Estimates for ideal, clean interfaces

surrogate r2SCAN+rVV10 predicts that a R3̄m Sb(0001)/Pm3̄m MgPd(111) stack has a work of separation of 1.92 J/m².
surrogate r2SCAN+rVV10 predicts that Fm-3m Ir(100) on R-3m KTbS2(0001) (remark: this method failed a lab check: work of separation) has a work of separation of 0.56 J/m².